# Properties predicted by machine learning for materials that may not exist

Calculations on rhombohedral Ta3O2 (No. 166) with ML-r²SCAN+rVV10 yield a bulk modulus K of 238 GPa.

Calculations on rhombohedral La9Ti4GaBi8 (No. 146) with ML-DFT-PBEsol yield a bulk modulus K of 59 GPa.

Calculations on tetragonal Ra3SrTi4O12 (No. 107) with ML-r²SCAN+rVV10 yield a bulk modulus K of 127 GPa.

With ML-DFT-r2SCAN, we obtain for tetragonal Y3MgWRh4 (No. 107) a bulk modulus K of 114 GPa.

Calculations on rhombohedral Ti7C6N (No. 148) with ML-DFT-r2SCAN yield a bulk modulus K of 273 GPa.

Calculations on tetragonal KCaReO5 (No. 129) with ML-r²SCAN+rVV10 yield a bulk modulus K of 39.8 GPa.

With ML-DFT-r2SCAN, we obtain for monoclinic Al3Zn8B12As3N24 (No. 4) a bulk modulus K of 184 GPa.

Calculations on tetragonal Fe9Cu2AgC24 (No. 139) with ML-DFT-r2SCAN yield a bulk modulus K of 184 GPa.

With ML-DFT-r2SCAN, we obtain for monoclinic Ga4GeSi2As6Se3 (No. 5) a bulk modulus K of 53 GPa.

Calculations on orthorhombic Ti2CuCo2 (No. 65) with ML-DFT-r2SCAN yield a bulk modulus K of 156 GPa.

Calculations on orthorhombic Sr2RhPdBi4 (No. 38) with ML-r²SCAN+rVV10 yield a bulk modulus K of 59 GPa.

Calculations on tetragonal Y4Ni4Bi3Sb5 (No. 115) with ML-DFT-r2SCAN yield a bulk modulus K of 83 GPa.

With ML-DFT-r2SCAN, we obtain for tetragonal Sr5Pd2Sb (No. 140) a bulk modulus K of 31.7 GPa.

With ML-DFT-r2SCAN, we obtain for orthorhombic Sr2BiO3 (No. 71) a bulk modulus K of 80 GPa.

With ML-r²SCAN+rVV10, we obtain for KY3Se4 (P63/mmc) a bulk modulus K of 56 GPa.

Calculations on orthorhombic Fe3InC (No. 65) with ML-DFT-r2SCAN yield a bulk modulus K of 151 GPa.